Task: estimate the ML-HSE06 result for monoclinic HgGe(PSe4)2 (space group C2/m, No. 12).
Answer: density 4.85 g/cm³

Q: What does ML-r2SCAN-L give for tetragonal Ti4HN3 (space group I4/mmm, No. 139)?
A: The density is 5.18 g/cm³.